Surrogate-model predictions

With ML-hybrid DFT (HSE06), we obtain for Al on Si's site next to interstitial Co in 4H-SiC in P63mc a binding energy (positive if they attract) (Al_Si(-1) + Co_i(0) → Al_Si–Co_i(-1)) of 0.3 eV. With ML-hybrid DFT (HSE06), we obtain for the oxygen-molybdenum pair (O(i)–Mo(Zr)) in monoclinic zirconium oxide in P2_1/c, #14 (remark: shallow levels aren't counted) a transition level below conduction band (0/-1) of 1.97 eV. With ML-estimated DFT (r2SCAN), we obtain for Ru(i) migration in monoclinic aluminium oxide (Al2O3) in C2/m, #12 (θ-phase, +2 charge state) a migration barrier of 1.11 eV. Calculations on the tantalum-phosphorus pair (TaHf–PO) in baddeleyite-type hafnium dioxide with ML-estimated hybrid DFT (HSE06) (remark: shallow levels aren't counted) yield a transition level above valence band (+8/+6) of 0.98 eV. Calculations on the potassium-antimony pair (K(i)–Sb(Si)) in α-quartz silicon dioxide with ML-hybrid DFT (HSE06) (remark: shallow levels aren't counted) yield a transition level above valence band (0/-2) of 7.03 eV. With estimated DFT (r2SCAN), we obtain for Cu(i) migration in gallium(III) nitride (GaN) (+2 charge state) a migration barrier of 0.89 eV. Calculations on the lithium-vacancy pair (Li(i)–V(As)) in gallium(III) arsenide (GaAs) with estimated hybrid DFT (HSE06) (remark: shallow levels aren't counted) yield a transition level above valence band (0/-2) of 1.24 eV. Calculations on a defect pair of substitutional vanadium and substitutional phosphorus in elemental silicon (Si) with surrogate hybrid DFT (HSE06) (remark: shallow levels aren't counted) yield a transition level above valence band (+1/0) of 0.43 eV. Calculations on the manganese-carbon pair (Mn(i)–C(i)) in cubic diamond (carbon) with surrogate hybrid DFT (HSE06) yield a binding energy (positive if they attract) (C_i(0) + Mn_i(+2) → C_i–Mn_i(+2)) of 3.57 eV.